The numbers that follow are not calculations or measurements: all are machine-learned estimates of what the specified method would give. Some random noise has been added.

The estimated HSE06 data give the neutral complex binding energy for the Pt_La substitutional defect with a single Zn interstitial as its nearest neighbour in hexagonal La2O3 as 3.16 eV.
Applied to fluorite CaF2 containing interstitial Ag and the F vacancy as nearest neighbours, estimated HSE06 gives the neutral-pair binding energy (positive when the pair is more stable than its separate neutral parts) as 1.8 eV.
The estimated r2SCAN data give the relaxed adhesion energy (work per area to split the interface, minimized over which surface keeps the impurity) for the Ag(111)-on-Al-ended Ti2AlC(0001) (211 MAX structure) interface carrying an amount of Si equivalent to 0.56 ML (remark: not checked against measurements) as about 1.72 J/m2.
Q: What is the estimated r2SCAN work of separation (relaxed, with the impurity staying on whichever surface gives the lower energy) for a film of Cu(111) on ZrO2(101) (tetragonal zirconia structure) with F impurities at 2.2e14 cm⁻² at the interface (remark: not checked against measurements)? A: 0.8 J/m².
Estimated relaxed interfacial work of separation for the Pb(001)/Sn-ended Zr2SnC(0001) (211 MAX structure) interface after the addition of 3.6e14 atoms/cm² of H (remark: this method has passed no lab check, and failed one on pairs that react) (estimated r2SCAN+rVV10): 0.90 J/m2.
Checked the estimated r2SCAN segregation energy (final minus initial energy as the dopant leaves the semiconductor interior for the best interface site) for substitutional Mg on the Ge site at an interface site in the Lu3Si5/Ge(111) stack (remark: an idealized interface) and got -2.4 eV.
